Task: estimate the ML-r2SCAN+rVV10 result for tetragonal NbAs (001) grown on orthorhombic Sr2In2O5 (100) (remark: this method failed a lab check).
Answer: interface separation energy 3.43 J m⁻²